Values estimated by a neural network:

| Crystal | Space group | Method | Estimated VBM–CBM gap [eV] |
|---|---|---|---|
| PSe<sub>3</sub>Y<sub>3</sub> | P2<sub>1</sub>/m | ML-r2SCAN+rVV10 | 0.43 |
| Ga<sub>3</sub>Ir<sub>3</sub>MoTaY<sub>2</sub> | P-4m2 | ML-r2SCAN meta-GGA | 0.00 |